KGe3 (I-4m2), at 300 K
functional: ML-DFT (r2SCAN)
lattice thermal conductivity κ_l in the absence of isotopic disorder: 1.14 W/m·K

RuGa2KO6 (P-1, no. 2)
functional: ML-r²SCAN+rVV10
lattice contribution to the thermal conductivity at 300 K (directional average, single isotope per element, r2SCAN + BTE): 4.6 W/m·K

PtCaF6 (P-31c, no. 163), at a temperature of 300 K
functional: ML-DFT (r2SCAN)
lattice thermal conductivity κ_l in the absence of isotopic disorder: 1.73 W/m·K

BeSrSi2S6 (P63mc, no. 186), at a temperature of 300 K
functional: ML-r²SCAN+rVV10
lattice thermal conductivity κ_l in the absence of isotopic disorder: 1.53 W/m·K

SnSr2 (Fm-3m, no. 225), temperature: 300
functional: ML-DFT (r2SCAN)
lattice contribution to the thermal conductivity at 300 K (directional average, single isotope per element, r2SCAN + BTE): 3.5 W/m·K

AgCuAl2S4 (I4)
functional: ML-r²SCAN+rVV10
lattice contribution to the thermal conductivity at 300 K (directional average, single isotope per element, r2SCAN + BTE): 1.58 W/m·K

LiAlS2 (Pna21)
functional: ML-r²SCAN+rVV10
lattice contribution to the thermal conductivity at 300 K (directional average, single isotope per element, r2SCAN + BTE): 15.2 W/m·K

LuLi6Sr4F17 (P1, no. 1), at a temperature of 300 K
functional: ML-DFT (r2SCAN)
lattice thermal conductivity κ_l in the absence of isotopic disorder: 1.55 W/m·K

BeKAs (P63/mmc, no. 194)
functional: ML-r²SCAN+rVV10
lattice contribution to the thermal conductivity at 300 K (directional average, single isotope per element, r2SCAN + BTE): 13.1 W/m·K

SrAs (P-62m, no. 189), at a temperature of 300 K
functional: ML-r²SCAN+rVV10
lattice thermal conductivity κ_l in the absence of isotopic disorder: 4.3 W/m·K

Al2B24C (F-43m, no. 216), at a temperature of 300 K
functional: ML-DFT (r2SCAN)
lattice thermal conductivity κ_l in the absence of isotopic disorder: 11.6 W/m·K

Cu2MnBa3Se4S2O18 (C2/c, no. 15), at a temperature of 300 K
functional: ML-DFT (r2SCAN)
lattice thermal conductivity κ_l in the absence of isotopic disorder: 1.03 W/m·K